Machine-learning estimates, not calculations

zinc-blende ZnS in F-43m, nearest-neighbour pair of P at a site normally held by S and an extra F atom between lattice sites | ML-estimated HSE06 | charge-conserving binding energy for P_S(-1) + F_i(-1) → P_S–F_i(-2) -0.36 eV
tetragonal SrTiO3, Ca on Sr's site next to Mg on Sr's site | ML-estimated HSE06 | neutral binding energy -0.11 eV
rutile GeO2, nearest-neighbor pair of substitutional Si on the Ge sublattice and Fe on the Ge site | surrogate HSE06 | binding energy (positive if they attract) (Fermi level at the valence band's top) 0.16 eV
m-HfO2, extra Co atom between lattice sites and the N_O substitutional defect side by side | surrogate HSE06 | fixed-charge binding energy for N_O(+2) + Co_i(+2) → N_O–Co_i(+4) -0.21 eV
bixbyite In2O3 in Ia-3, Zr at an In site paired with a Cl atom at an interstitial site | estimated HSE06 | neutral-state association energy -0.17 eV
2H-MoS2 in P63/mmc, substitutional Hf on the Mo site immediately neighbouring a single H interstitial | ML-estimated HSE06 | binding energy (positive if they attract) (between neutral defects) 1.56 eV
diamond-cubic Ge, complex of Si on the Ge site and a Zn atom occupying a Ge site | estimated HSE06 | binding energy, neutral complex from neutral partners -0.05 eV
monoclinic ZrO2, Ba_Zr-Li_Zr complex | estimated HSE06 | binding energy with pair and constituents neutral 2.1 eV
θ-Al2O3, Zn occupying one Al site with the N_O substitutional defect as its nearest neighbour | ML-predicted HSE06 | complex binding energy, N_O(+3) + Zn_Al(+1) → N_O–Zn_Al(+4) 1.48 eV
wurtzite GaN in P63mc, Ca on Ga's site next to interstitial vanadium (V, which isn't a vacancy) | estimated HSE06 | binding energy Eb (Fermi level at the valence band maximum, > 0 is attractive) 1.46 eV
zircon, ZrSiO4, F occupying one O site and the C-on-O substitution side by side | estimated HSE06 | fixed-charge binding energy for C_O(+4) + F_O(+1) → C_O–F_O(+5) -1.05 eV
hafnon (HfSiO4), nearest-neighbor pair of Zr substituting for Hf and Ti replacing a Hf atom | ML-predicted HSE06 | pair binding energy (Ti_Hf(+1) + Zr_Hf(0) → Ti_Hf–Zr_Hf(+1)) -0.06 eV
zinc-blende ZnTe, S on Te's site next to interstitial Co | estimated HSE06 | complex binding energy for total charge -1 0.3 eV
β-Ga2O3, single Nb atom replacing Ga as a nearest neighbour of an interstitial Ga atom | surrogate HSE06 | binding energy with pair and constituents neutral 0.68 eV
Si2N2O in Cmc21, B on Si's site next to interstitial vanadium (V, which isn't a vacancy) | ML-predicted hybrid DFT (HSE06) | association energy (positive if bound) for B_Si^{0} + vanadium_i^{+2} -> (B_Si-vanadium_i)^{+2} 2.97 eV
zinc-blende CdTe, Nb on the Cd sublattice with an interstitial Cl atom as its nearest neighbour | ML-HSE06 | binding energy for all-neutral constituents 1.45 eV
InGaZnO4 in P2/m, Mg_In-Se_O pair, an ordered alloy | ML-estimated HSE06 | binding energy (positive if they attract) (Fermi level at the valence band's top) 1.94 eV
silicon, P_Si substitutional defect directly beside Ge at a site normally held by Si | ML-estimated HSE06 | pair binding energy at total charge +1 -0.01 eV
diamond (C), complex formed by substitutional Si and substitutional vanadium | surrogate HSE06 hybrid DFT | complex binding energy (energy released on pairing) for neutral pair from neutral constituents -1.35 eV
zinc-blende GaAs, Te on As's site next to interstitial Cu | ML-estimated HSE06 | energy gain upon Te_As(+1) + Cu_i(-1) → Te_As–Cu_i(0) 0.54 eV
beta-Si3N4 in P63/m, single Na atom replacing Si in the first coordination shell of a vacancy on the Si sublattice | ML-predicted HSE06 | binding energy (Fermi level at the conduction band's bottom) -2.83 eV
4H-SiC, Re_Si-Zn_C pair | ML-HSE06 | binding energy (Fermi level at the conduction band's bottom) 0.46 eV
rhombohedral LaAlO3 in R-3c, nickel atom at an interstitial site beside a Cu_La substitution | surrogate HSE06 | binding energy (positive if they attract) (Cu_La(0) + Ni_i(+3) → Cu_La–Ni_i(+3)) 2.35 eV
ceria (CeO2) in Fm-3m, one Ta atom in place of a host Ce atom as a nearest neighbour of a single N atom replacing O | ML-predicted HSE06 | complex binding energy for total charge +3 0.6 eV